Machine-learning estimates, not calculations

* α-quartz SiO2 (P3221), interstitial N next to interstitial Na: surrogate hybrid DFT (HSE06) (remark: shallow levels aren't counted) E(3+/2+) - E_VBM 0.24 eV
* beta-gallium sesquioxide (C2/m, #12), pair made of a titanium-for-gallium substitution and an iron-for-gallium substitution: ML-estimated hybrid DFT (HSE06) (remark: shallow levels aren't counted) E(2+/+) - E_VBM 0.35 eV
* CuAu-I ordered In0.5Ga0.5As (P-4m2, #115), pair made of a phosphorus-for-gallium substitution and an aluminum-for-gallium substitution, an ordered alloy: surrogate hybrid DFT (HSE06) (remark: shallow levels aren't counted) E(2+/+) - E_VBM 0.47 eV
* cubic magnesium monoxide (Fm-3m, #225), pair made of vanadium in an interstitial position and a lanthanum-for-magnesium substitution: estimated hybrid DFT (HSE06) (remark: shallow levels aren't counted) E(+/0) - E_VBM 6.21 eV
* molybdenite (moly disulfide) (P63/mmc, #194), pair made of a fluorine-for-sulfur substitution and a carbon-for-molybdenum substitution: ML-estimated hybrid DFT (HSE06) (remark: shallow levels aren't counted) E(0/-) - E_VBM 0.55 eV
* HfO2 (Pca21), Lu on Hf's site next to interstitial Cu: surrogate hybrid DFT (HSE06) (remark: shallow levels aren't counted) E(+/0) - E_VBM 2.49 eV
* monoclinic ordered Hf0.5Zr0.5O2 (Pc, #7), pair made of a tungsten-for-hafnium substitution and a strontium-for-hafnium substitution, an ordered alloy: ML-hybrid DFT (HSE06) (remark: shallow levels aren't counted) E(4-/5-) - E_VBM 5.26 eV
* diamond cubic elemental silicon (Fd-3m, #227), pair made of substitutional titanium and substitutional scandium: ML-hybrid DFT (HSE06) (remark: shallow levels aren't counted) E(0/-) - E_VBM 0.51 eV
* bixbyite In2O3 (Ia-3), interstitial Mn next to interstitial O: ML-hybrid DFT (HSE06) (remark: shallow levels aren't counted) E(2+/+) - E_VBM 1.39 eV
* 2H-WSe2 (P63/mmc), As on Se's site next to a vacancy of Se: ML-hybrid DFT (HSE06) (remark: shallow levels aren't counted) E(0/-) - E_VBM 0.41 eV
* 4H-carborundum, pair made of a native carbon interstitial and a tin-for-carbon substitution: ML-hybrid DFT (HSE06) (remark: shallow levels aren't counted) E(2+/+) - E_VBM 1.37 eV
* ZB indium monophosphide, pair made of a native indium interstitial and a carbon-for-phosphorus substitution: ML-predicted hybrid DFT (HSE06) (remark: shallow levels aren't counted) E(2+/0) - E_VBM 0.84 eV